Output of a DFT surrogate for known or invented materials (not simulated directly)

We ran ML-HSE06 + spin-orbit coupling on the InAsP (6.25% P)–InAlP (87.5% In) heterointerface on InAs(001) (remark: this method failed a lab check) and found that its E_c(second layer) - E_c(first layer) is 0.58 eV.
When Hg0.5Zn0.5S0.3125Se0.6875/In0.625Ga0.375As on AlSb(001) is calculated with ML-HSE06 + spin-orbit coupling (remark: this method failed a lab check), the E_c(second layer) - E_c(first layer) is 0.00 eV.
When the SiGe (18.75% Ge)–AlAsP (37.5% P) heterointerface on Ge(110) is calculated with ML-HSE06 + spin-orbit coupling (remark: this method failed a lab check), the E_c(second layer) - E_c(first layer) is 0.25 eV.
We ran ML-HSE06 + spin-orbit coupling on Zn0.0625Cd0.9375Te/Cd0.3125Mg0.6875Te on CdTe(110) (remark: this method failed a lab check) and found that its E_c(second layer) - E_c(first layer) is 0.59 eV.